Estimated by a model fitted to DFT

ML-predicted HSE06 gives the nearest-neighbour pair of O at a site normally held by C and a single Cu interstitial in beta-SiC a pair binding energy (O_C(+2) + Cu_i(+1) → O_C–Cu_i(+3)) of -0.91 eV.
ML-estimated HSE06 gives Be at a site normally held by B as a nearest neighbour of interstitial F in h-BN (space group P63/mmc) a charge-conserving binding energy for Be_B(-1) + F_i(-1) → Be_B–F_i(-2) of -0.56 eV.
ML-estimated HSE06 predicts that a complex of Zn in place of one Ge atom and a V_Ge vacancy in rutile GeO2 (space group P42/mnm) has a binding energy (positive if they attract) (between neutral defects) of 1.61 eV.
ML-predicted HSE06 gives the H_i-Li_i pair in zinc-blende GaAs (space group F-43m) an energy gain upon H_i(+1) + Li_i(+1) → H_i–Li_i(+2) of -0.23 eV.